Br15 Cl9 Os1 Pu3 Rb8 (space group I4mm) was studied in ML-r²SCAN+rVV10, where its estimated band gap including spin-orbit coupling equals 0.4 eV. Ir2 Ni4 Si1 Y2 (space group P4/mmm) was studied in ML-r2SCAN meta-GGA, where its A^U equals 0.6. Ag8 Mg1 (space group Cm) was studied in ML-r2SCAN meta-GGA, where its Poisson ratio (ν) equals 0.36. Ce2 La1 Mg1 Rh2 Sn5 (space group P4/mmm) was studied in ML-r2SCAN meta-GGA, where its plasmonic quality factor −ε_1/ε_2 at 633 nm equals 0.1. Ba1 Bi1 F1 S2 (space group P-3m1) was studied in ML-r²SCAN+rVV10, where its phonon free energy F_ph(1000 K) equals -434 meV/atom. Within ML-r²SCAN with HSE06 band edges, F on Te's site in Bi6Ti3TeO18 (space group P1) (in the growth that favours it most) (remark: further charges may be stable) is found to have a defect formation energy at the valence band maximum (q = -1) of 7.1 eV. Within ML-r2SCAN meta-GGA, Bi1 Ge4 Th1 V12 (space group P4/nmm) is found to have a λ × ρ_0 of 24 ×10⁻¹⁶ Ω m². Within ML-r²SCAN+rVV10 shifted to the HSE06 gap, AcOI (space group P4/nmm) is found to have an energy at which direct absorption first reaches 10 per micrometre of 5.8 eV. Within ML-r2SCAN meta-GGA, Ba8NaLi7P8 (space group P21) is found to have a frequency of the most intense IR-active phonon of 242 cm^-1. Within ML-r²SCAN+rVV10, Se6 Ti1 Zr2 (space group C2/m) (300 K) is found to have a wave-like tunneling share of κ_L in percent of 7. Within ML-r2SCAN meta-GGA, Mg3Ga2Fe6Sb4 (space group P4/mbm) is found to have a ρ_0λ along the best axis of 29 ×10⁻¹⁶ Ω m². Pt1 Sc6 Yb5 (space group Immm) was studied in ML-r2SCAN meta-GGA, where its cohesive energy equals 3.7 eV atom⁻¹.